Machine-learned estimates follow: all values approximate what the named method would give, and none is a calculation or measurement. Some random noise has been added.

Entry for Ca at a substitutional site complexed with Sc at a substitutional site (Ca_Si–Sc_Si) in diamond cubic silicon (Fd-3m): ML-HSE06 binding energy (positive if they attract) (between neutral defects) = about 2.8 eV.
At the ML-HSE06 level, the interstitial binding energy (relative to the existing neutral cluster and a distant neutral interstitial, positive if bound) for the dopant-decorated vacancy Be4V in diamond cubic silicon with one Co atom in an interstitial position attached is about 1.3 eV.
We consider Fe on Ge's site next to Ru on Ge's site in diamond-cubic Ge (Fd-3m), for which the ML-HSE06 complex binding energy for neutral pair from neutral constituents (positive means attraction) is about 1.0 eV.
The ML-HSE06 number for the interstitial detachment energy (cost of moving the added interstitial far from the cluster, all species neutral) of an interstitial C atom attached to the TeV complex in diamond-cubic Ge (Fd-3m) is about 3.25 eV.
Property: cluster binding energy (isolated neutral vacancy and dopants minus the neutral cluster); system: the vacancy-centred SiSb3V cluster in diamond-cubic Ge (Fd-3m); ML-HSE06 value: 4.32 eV.
Entry for a defect pair of an antimony-for-germanium substitution and a ruthenium-for-silicon substitution (SbGe–RuSi) in zinc-blende Si0.5Ge0.5 (ordered alloy phase): ML-HSE06 Eb (> 0 is attractive) for neutral defects = 1.45 eV.
For a system consisting of a substitutional Li dopant adjacent to a substitutional S dopant (Li(Si)–S(Si)) in diamond cubic elemental silicon, the ML-HSE06 association energy (positive if bound) for neutral defects is 3.1 eV.
Within ML-HSE06, the binding energy (neutral pair from neutral constituents, positive means attraction) for a pair made of substitutional chlorine and carbon at an interstitial site (Cl_Ge–C_i) in diamond-cubic Ge (Fd-3m) comes to 1.9 eV.
At the ML-HSE06 level, the pair binding energy for neutral defects (> 0 is attractive) for Ag on Si's site next to interstitial Ru in zinc-blende SiGe (F-43m, an ordered alloy) is 1.7 eV.
If you need the interstitial binding energy (relative to the existing neutral cluster and a distant neutral interstitial, positive if bound) for a single Mg3V defect in diamond cubic Si (Fd-3m) with the Nb_i defect attached, ML-HSE06 gives about 1.5 eV.
What does ML-HSE06 give for the total complex binding energy (summed formation energies of the neutral constituents minus that of the neutral cluster) of the vacancy-dopant cluster In3AsV in α-Ge? 4.58 eV.
Within ML-HSE06, the binding energy of the complex (neutral defects, positive if bound) for an As substitutional neighboring Sc in an interstitial position in Si comes to 0.7 eV.
ML-HSE06 | the Mo interstitial held at the vacancy-centred Te4V cluster in diamond cubic Si (Fd-3m) (remark: all defects neutral) | stepwise interstitial binding energy | 0.4 eV
